orthorhombic Ni3B(001)/orthorhombic BaCO3(100) interface; ML-r2SCAN+rVV10 (remark: this method failed a lab check); W_sep 1.02 J m⁻²
P63mc BeO(10-10) on R3m BaTiO3(11-20); ML-r2SCAN+rVV10 with HSE06 band edges; valence band lineup (film measured from the substrate) -0.01 eV
Dy-Ti compound Dy8Ti (space group No. 139); ML-r²SCAN; K_0 40.8 GPa
silicon titanium zirconium oxide glass (Ti/(Si+Ti+Zr) = 0.32, Zr/(Si+Ti+Zr) = 0.26); ML-r2SCAN+rVV10 (remark: a learned potential made the glass); mass density (ρ) 3.50 g/cm³
interface between WP2 and CdZnTe2(110); ML-r2SCAN with HSE06 band edges (remark: this method failed a lab check); barrier height Φ_Bn 0.72 eV
LaAlTaOx glass (La:Al:Ta = 74:14:12); ML-r2SCAN+rVV10 (remark: a learned potential made the glass); mass density (ρ) 6.25 g/cm³
zirconium (space group No. 194), dilute Te impurity; ML-r²SCAN; enthalpy of dissolution of the solute from its elemental form -1.09 eV
lithium cadmium vanadium oxide (Li2CdVO4) (space group No. 31); ML-HSEsol; ΔH_f -2.13 eV per atom